- β-Ga2O3(001) with an Y3Ge5 overlayer: ML-r2SCAN with HSE06 band edges (remark: this method failed a lab check) electron barrier -0.02 eV
- GaN(10-10) with an YAu overlayer: ML-r2SCAN with HSE06 band edges (remark: this method failed a lab check) electron barrier 0.84 eV
- ErZn12 on 3C-SiC(001): ML-r2SCAN with HSE06 band edges (remark: this method failed a lab check; 4f levels left out) electron barrier 0.48 eV
- Pd on AlN(000-1): ML-r2SCAN with HSE06 band edges (remark: this method failed a lab check) electron barrier 3.70 eV
- SiGe(110) with a Ti2Ga overlayer: ML-r2SCAN with HSE06 band edges (remark: this method failed a lab check) electron barrier 0.52 eV
- InP(100) with a VPt overlayer: ML-r2SCAN with HSE06 band edges (remark: this method failed a lab check) electron barrier 0.42 eV
- AlGaN2(0001) with a TiNi overlayer: ML-r2SCAN with HSE06 band edges (remark: this method failed a lab check) electron barrier 0.98 eV
- Yb3Ge5 on AlN(000-1): ML-r2SCAN with HSE06 band edges (remark: this method failed a lab check) electron barrier 3.21 eV
- SiGe(110) with a V3Ge overlayer: ML-r2SCAN with HSE06 band edges (remark: this method failed a lab check) electron barrier 0.60 eV
- BeTe(001) with an YIr overlayer: ML-r2SCAN with HSE06 band edges (remark: this method failed a lab check) electron barrier 1.40 eV
- In2AsP(110) with a PdCu3 overlayer: ML-r2SCAN with HSE06 band edges (remark: this method failed a lab check) electron barrier -0.03 eV
- O-terminated diamond(111) with a TaB2 overlayer: ML-r2SCAN with HSE06 band edges (remark: this method failed a lab check) electron barrier 3.76 eV
- Ta2C on AlSb(110): ML-r2SCAN with HSE06 band edges (remark: this method failed a lab check) electron barrier 0.73 eV
- V3Rh on β-Ga2O3(010): ML-r2SCAN with HSE06 band edges (remark: this method failed a lab check) electron barrier 0.23 eV
- β-Ga2O3(001) with a NbCr2 overlayer: ML-r2SCAN with HSE06 band edges (remark: this method failed a lab check) electron barrier 0.15 eV
- InP(110) with an AuSn overlayer: ML-r2SCAN with HSE06 band edges (remark: this method failed a lab check) electron barrier 0.44 eV